Neural-network predictions for possibly hypothetical materials (not simulated directly)

crystal  symmetry  system  functional  remark  result
R-3m CdCN2(11-20) on Pnma LaYO3(001)  -  -  ML-r²SCAN+rVV10 with HSE06 band edges  -  VBM of CdCN2 relative to LaYO3 0.64 eV
tetragonal SrCa2Ir2  I4/mmm, No. 139  -  ML-DFT-PBEsol  -  ρ(300 K) 31.7 μΩ-cm
(102) tetragonal Pd3SbSe4 surface  I-42m, No. 121  -  ML-RPBE  -  energy of hydrogen adsorption with the revised Perdew–Burke–Ernzerhof (RPBE) functional 0.02 eV
amorphous Se92Ge8 oxynitride with 59% N  -  -  ML-r²SCAN+rVV10  a learned potential made the glass  Young's modulus 31.9 GPa
amorphous Al0.66Y0.22Si0.12O1.56  -  -  ML-DFT-r2SCAN  a learned potential made the glass  εs 10.0
monoclinic Ni3In2Si2  P21/m, No. 11  neutral In vacancy, In-rich growth conditions  ML-DFT-r2SCAN  -  formation energy E_f 0.99 eV
amorphous Te84Ta16 oxide  -  -  ML-r²SCAN+rVV10  a learned potential made the glass  E_form -1.44 eV per atom
amorphous Si0.64La0.26Ta0.1O1.92  -  -  ML-DFT-r2SCAN  a learned potential made the glass  E_form -3.13 eV per atom
amorphous aluminum silicon oxynitride (Al0.66Si0.34O1.174N0.331)  -  -  ML-r²SCAN with HSE06's shift  a learned potential made the glass; this method failed a lab check  estimated optical band gap (Tauc) 5.35 eV
rhombohedral YAg3Ta  R3m, No. 160  -  ML-DFT-r2SCAN  -  elastic shear modulus 36.4 GPa
cubic Ti2In6W2O11  Pn-3m, No. 224  -  ML-DFT-r2SCAN  -  formation energy -1.81 eV per atom
hexagonal Mg5Pt9P7  P-6, No. 174  -  ML-DFT-r2SCAN  -  plasma frequency ωp 2.24 eV